Values estimated by a neural network:

When the point defect W_Ag in Ag3AuSe2 in I4132 (at the defect's most favorable μ limit) is calculated with ML-r2SCAN with HSE06 band edges (remark: further charges may be stable), the ΔHf (EF = E_VBM + Eg/2) is 3.43 eV.
When a GaP(100) (F-43m)/BaSiN2(010) (Cmce) heterostructure is calculated with ML-r2SCAN+rVV10 with HSE06 band edges, the valence band offset of GaP with respect to BaSiN2 is 0.31 eV.